Estimates, from a fitted model

Columns: ML-estimated band gap E_g [electron volts]; ML-estimated polycrystalline shear modulus [gigapascals]; ML-estimated Youngs modulus [GPa]; ML-estimated Debye temperature [K]
RbOs₀.₅Re₁.₅O₆ | 0.8 27 69 243
TaPO | 1.0 100 250 423
NaInCs₂I₆ | 2.2 6.2 16 111
La1.95Sr0.05CuO4 | 2.0 70 180 408
Tl₀.₉In₀.₉₂Sn₀.₀₈Se₂ | 1.6 14 35 150
Hg₂AsN₃ | 1.3 42 110 256
Sr₂BRuO₆ | 1.4 48 120 404
CsSb₁.₉₄Ge₀.₀₆S₄ | 2.0 11 27 170